# Machine-learning estimates for known or invented materials

[ML-r²SCAN+rVV10 shifted to the HSE06 gap] CsAuPSeS₂ (C2/m, #12): predicted absorption edge offset above Eg = 0.311 eV
[ML-r²SCAN shifted to the HSE06 gap] BaCaF₅ (P1̄, #2): predicted absorption edge offset above Eg = 0.003 eV
[ML-r²SCAN+U shifted to the HSE06 gap] RbTlInO₃ (P1̄, #2): predicted absorption edge offset above Eg = 0.306 eV
[ML-r²SCAN+rVV10 shifted to the HSE06 gap] Sr₂ZnBiP (P2₁/m, #11): predicted absorption edge offset above Eg = 0.444 eV
[ML-r²SCAN+U shifted to the HSE06 gap] Ca₂VSbO₆ (Cm, #8): predicted absorption edge offset above Eg = 0.148 eV
[ML-r²SCAN shifted to the HSE06 gap] NaPb₂IO₆ (P2₁/c, #14): predicted absorption edge offset above Eg = 0.157 eV
[ML-r²SCAN shifted to the HSE06 gap] NiAsO₄ (C2/c, #15): predicted absorption edge offset above Eg = 0.078 eV
[ML-r²SCAN+rVV10 shifted to the HSE06 gap] C₄H₁₀TeN₂Br₄ (P1, #1): predicted absorption edge offset above Eg = 0.054 eV
[ML-r²SCAN shifted to the HSE06 gap] TbOBr (P4/nmm) (remark: 4f levels left out): predicted absorption edge offset above Eg = 0.422 eV
[ML-r²SCAN+U shifted to the HSE06 gap] Pr₂CaO₄ (P4₂/ncm, #138) (remark: 4f levels left out): predicted absorption edge offset above Eg = 0.382 eV
[ML-r²SCAN+rVV10 shifted to the HSE06 gap] C₁₂H₁₆O₂ (P1̄, #2): predicted absorption edge offset above Eg = 0.091 eV
[ML-r²SCAN+rVV10 shifted to the HSE06 gap] KRb2Al2Tl2AgBr12 (P-1): predicted absorption edge offset above Eg = 0.192 eV
[ML-r²SCAN shifted to the HSE06 gap] BeThN₂ (P2₁/c, #14): predicted absorption edge offset above Eg = 0.450 eV
[ML-r²SCAN+rVV10 shifted to the HSE06 gap] C₂H₃KO₃ (P3, #143): predicted absorption edge offset above Eg = 0.138 eV
[ML-r²SCAN+rVV10 shifted to the HSE06 gap] C₆H₄O₂NCl (P1̄, #2): predicted absorption edge offset above Eg = 0.085 eV
[ML-r²SCAN+rVV10 shifted to the HSE06 gap] KRb₂Ca₂PbSe₃ (R3̄m, #166): predicted absorption edge offset above Eg = 0.387 eV
[ML-r²SCAN shifted to the HSE06 gap] CrBiNaS₃ (P2₁/m, #11): predicted absorption edge offset above Eg = 0.325 eV
[ML-r²SCAN+rVV10 shifted to the HSE06 gap] C₁₈H₁₆ClNO (P2₁, #4): predicted absorption edge offset above Eg = 0.046 eV
[ML-r²SCAN+rVV10 shifted to the HSE06 gap] Sr₂SnS₄ (Ama2, #40): predicted absorption edge offset above Eg = 0.163 eV
[ML-r²SCAN+rVV10 shifted to the HSE06 gap] Ga₂Te₃ (P2₁/c, #14): predicted absorption edge offset above Eg = 0.278 eV
[ML-r²SCAN shifted to the HSE06 gap] Lu₂Ge₂S₇ (Fd3̄m, #227): predicted absorption edge offset above Eg = 0.393 eV
[ML-r²SCAN+U shifted to the HSE06 gap] Sr₃FeVO₇ (I4mm, #107): predicted absorption edge offset above Eg = 0.813 eV
[ML-r²SCAN+rVV10 shifted to the HSE06 gap] K₂CdGeBr₆ (R3, #146): predicted absorption edge offset above Eg = 0.687 eV
[ML-r²SCAN+rVV10 shifted to the HSE06 gap] C₂₁H₂₈Cl₆O₃ (P1, #1): predicted absorption edge offset above Eg = 0.068 eV